The numbers that follow are not calculations or measurements: all are machine-learned estimates of what the specified method would give. Some random noise has been added.

Note that the ML-r2SCAN segregation energy (energy change on moving the dopant from inside the semiconductor to its most stable interface site) for the Na_i defect at the interface between Lu and SiGe(001) (remark: an idealized interface) is about -0.5 eV.
Within the ML-r2SCAN approximation, the segregation energy per atom (most stable interface position minus a position inside the semiconductor) for beryllium on a host lattice site located at the Si(111)/Sn (white tin) boundary (remark: an idealized interface) takes the value -0.84 eV.
In this work, the interface segregation energy for the boron-on-Si substitution at the SiGe3(001) face beneath a layer of amorphous Dy0.6Hf0.4O1.7 (remark: an idealized interface; a learned potential made the glass) at the ML-r2SCAN level is about 0.13 eV.
The bulk-to-interface transfer energy (dopant energy at the best interface site minus that in the semiconductor) for palladium at an interstitial site at the plane of contact between V3Ge and Si(110) (remark: an idealized interface), according to ML-r2SCAN, is -1.93 eV.
Method: ML-r2SCAN; property: energy of segregation (dopant at the optimal interface site minus dopant in the semiconductor); structure: the gallium-on-Si substitution at the interface between CuAl and Si(001) (remark: an idealized interface); value: about -1.3 eV.
ML-r2SCAN segregation energy (minimum dopant energy over interface sites minus its energy within the semiconductor) for an extra tungsten atom between lattice sites at the interface that Ge(001) forms with VB (remark: an idealized interface): about -4.81 eV.
For a system consisting of a single selenium atom replacing Si at the interface between NbGe2 (CrSi2 type) and Si(110) (remark: an idealized interface), the ML-r2SCAN dopant segregation energy is -2.9 eV.
